Estimates for ideal, clean interfaces

SrSn(001) on rubidium azide (100)
functional: estimated r2SCAN+rVV10
remark: this method failed a lab check: work of separation
work of separation W$_{sep}$: 0.62 J m-2

trivanadium silicide (110) on Nb$_{3}$S$_{4}$(10$\bar{1}$0)
functional: estimated r2SCAN+rVV10
work of separation W$_{sep}$: 3.28 J m-2

P63/mmc Mg(0001) on F-43m CdSe(110)
functional: estimated r2SCAN+rVV10
remark: this method failed a lab check: work of separation
work of separation W$_{sep}$: 0.74 J m-2

BiCuS$_{2}$(001) on cesium peroxide (010)
functional: estimated r2SCAN+rVV10
work of separation W$_{sep}$: 0.53 J m-2

PtCoO$_{2}$(0001) on barium hexafluorostannate (11$\bar{2}$0)
functional: estimated r2SCAN+rVV10
remark: this method failed a lab check: work of separation
work of separation W$_{sep}$: 1.1 J m-2

AgLaOS(001) on GaO$_{2}$H(100)
functional: estimated r2SCAN+rVV10
work of separation W$_{sep}$: 0.54 J m-2

NdMg$_{2}$(100) on magnesium chloride (0001)
functional: estimated r2SCAN+rVV10
remark: this method failed a lab check: work of separation
work of separation W$_{sep}$: 0.27 J m-2

NbIr(100) on Zr$_{5}$Ge$_{3}$(10$\bar{1}$0)
functional: estimated r2SCAN+rVV10
work of separation W$_{sep}$: 4.88 J m-2

CoPt(101) on hafnium dodecaboride (111)
functional: estimated r2SCAN+rVV10
work of separation W$_{sep}$: 4.87 J m-2

molybdenum disilicide (001) on trinickel diselenide (11$\bar{2}$0)
functional: estimated r2SCAN+rVV10
work of separation W$_{sep}$: 3.86 J m-2

TmAu(100) on cadmium(10$\bar{1}$1)
functional: estimated r2SCAN+rVV10
work of separation W$_{sep}$: 2.21 J m-2

BaNbO$_{3}$(110) on YGe(111)
functional: estimated r2SCAN+rVV10
work of separation W$_{sep}$: 1.49 J m-2

interface between beryllium(0001) and B-terminated rhombohedral MoB2-structured molybdenum diboride (0001)
functional: estimated r2SCAN+rVV10
remark: this method has passed no lab check, and failed one on pairs that react
work of separation W$_{sep}$: 2.92 J m-2

interface between cerium(111) and fluorite-structured cadmium fluoride (111)
functional: estimated r2SCAN+rVV10
remark: this method failed a lab check: a work of adhesion's change between two substrates
work of separation W$_{sep}$: 2.83 J m-2

R-3m PdCoO2(01-12) on F-43m SiC(110)
functional: estimated r2SCAN+rVV10
remark: this method failed a lab check: work of separation
work of separation W$_{sep}$: 2.66 J m-2

Pnnm NiSb2(101) on Imm2 Cu2SnTe3(010)
functional: estimated r2SCAN+rVV10
work of separation W$_{sep}$: 0.77 J m-2

ruthenium aluminide (110) on tungsten disilicide (101)
functional: estimated r2SCAN+rVV10
work of separation W$_{sep}$: 4.15 J m-2

Pnma Bi2S3(100) on Pnnm PtO2(010)
functional: estimated r2SCAN+rVV10
work of separation W$_{sep}$: 0.77 J m-2

Pnma Nb2C(201) on P6/mmm TaB2(10-11)
functional: estimated r2SCAN+rVV10
work of separation W$_{sep}$: 3.64 J m-2

I-42m Ag2BaGeS4(100) on P63/mmc InSe(0001)
functional: estimated r2SCAN+rVV10
work of separation W$_{sep}$: 0.25 J m-2

Pm-3m TmIn3(110) on Fm-3m CdO(100)
functional: estimated r2SCAN+rVV10
remark: this method failed a lab check: work of separation
work of separation W$_{sep}$: 1.74 J m-2

chromium aluminum carbide (0001) on LaNi$_{2}$(111)
functional: estimated r2SCAN+rVV10
work of separation W$_{sep}$: 3.04 J m-2

Fddd Ag2SO4(011) on F-43m CuBr(110)
functional: estimated r2SCAN+rVV10
work of separation W$_{sep}$: 0.55 J m-2

Co$_{2}$MnGe(111) on RbHoS$_{2}$(11$\bar{2}$0)
functional: estimated r2SCAN+rVV10
remark: this method failed a lab check: work of separation
work of separation W$_{sep}$: 1.6 J m-2

iron disulfide (100) on antimony trisulfide (100)
functional: estimated r2SCAN+rVV10
work of separation W$_{sep}$: 0.47 J m-2

Ba$_{2}$Nb$_{5}$O$_{9}$(001) on B$_{13}$C$_{2}$(01$\bar{1}$5)
functional: estimated r2SCAN+rVV10
work of separation W$_{sep}$: 1.62 J m-2

Te$_{2}$SO$_{7}$(010) on ScPdSb(100)
functional: estimated r2SCAN+rVV10
work of separation W$_{sep}$: 0.71 J m-2

R3m NiS(10-11) on I4/mmm WSi2(001)
functional: estimated r2SCAN+rVV10
work of separation W$_{sep}$: 2.17 J m-2

Pm-3m TiIr3(111) on P-3m1 Ge2As2Te5(0001)
functional: estimated r2SCAN+rVV10
remark: this method failed a lab check: work of separation
work of separation W$_{sep}$: 1.95 J m-2

SrAg$_{5}$(0001) on V$_{3}$Sn(100)
functional: estimated r2SCAN+rVV10
work of separation W$_{sep}$: 2.18 J m-2

interface between iridium(111) and V-terminated cubic perovskite-structured SrVO$_{3}$(001)
functional: estimated r2SCAN+rVV10
remark: this method has passed no lab check, and failed one on pairs that react
work of separation W$_{sep}$: 1.76 J m-2

Pnma Bi2S3(100) on I-42d CuGaSe2(110)
functional: estimated r2SCAN+rVV10
work of separation W$_{sep}$: 0.39 J m-2